A fitted model's guesses (not simulated directly)

Rh in No. 225, dilute As dopant by ML-r2SCAN => impurity solution energy relative to its pure element -0.2 eV